Machine-learning estimates, not calculations

With surrogate HSE06, we obtain for B on Hf's site next to C on Hf's site in HfO2 [Pca21] an association energy for E_F = E_v + E_g/2 (energy cost of separating the pair) of 1.09 eV.
Calculations on Y(Si)-Liᵢ in low quartz (silicon(IV) oxide) with surrogate HSE06 yield an association energy for E_F = E_v + E_g/2 (energy cost of separating the pair) of 1.51 eV.
With estimated HSE06, we obtain for Liᵢ-Naᵢ in monoclinic zirconium(IV) oxide [P2₁/c, No. 14] an association energy for n-type limit, E_F = E_c (energy cost of separating the pair) of 0.41 eV.
With surrogate HSE06, we obtain for Fe(Al)-Ge(Al) in alpha-aluminum(III) oxide an association energy for p-type limit, E_F = E_v (energy cost of separating the pair) of -0.96 eV.